Compound & Method & Interfacial energy γ [J/m2] \\
\hline
HfMo2–CdSe (000-1) interface & ML-r2SCAN & 0.22 \\